Input parameters for MgNa2Se2: ML-estimated transverse speed of sound = 2.5 km s⁻¹